1. V5S2Sn3 (R-3m), neutral Sn vacancy, Sn-rich: ML-DFT-r2SCAN E_f 1.44 eV
2. Ca1 N4 Zr3 (R-3m, No. 166), V(N)^{0} defect, N-rich conditions: ML-DFT-r2SCAN E_f 3.91 eV
3. Hf3SnO2(AsO4)4 (C2/m), neutral O vacancy, O-rich: ML-DFT-r2SCAN E_f 2.12 eV
4. Ga3 La1 (Pm-3m, No. 221), V(La)^{0} defect, La-rich conditions: ML-DFT-r2SCAN E_f 3.12 eV
5. InAsO4 (indium arsenate) (C2/m, No. 12), V(O)^{0} defect, O-rich conditions: ML-DFT-r2SCAN E_f 2.41 eV
6. In2 Pb3 S6 (Im-3m, No. 229), V(S)^{0} defect, S-rich conditions: ML-DFT-r2SCAN E_f 1.89 eV
7. Cr8 N16 Na1 Si7 (P-4, No. 81), V(N)^{0} defect, N-rich conditions: ML-DFT-r2SCAN E_f 2.40 eV
8. Hf7O13(TeO3) (P1), neutral O vacancy, O-rich: ML-DFT-r2SCAN E_f 3.97 eV
9. K2 O3 Os1 (P63/m, No. 176), V(Os)^{0} defect, Os-rich conditions: ML-DFT-r2SCAN E_f 2.80 eV
10. Al1 B3 O9 Sr3 (R-3, No. 148), V(B)^{0} defect, B-rich conditions: ML-DFT-r2SCAN E_f 9.31 eV
11. Cu1 Si1 V1 (I4/mmm, No. 139), v(Si)^{0} defect, Si-rich conditions: ML-DFT-r2SCAN E_f 2.20 eV
12. Sc32Al8Cu16Pd7Pt (Pmmm), neutral Pd vacancy, Pd-rich: ML-DFT-r2SCAN E_f 2.36 eV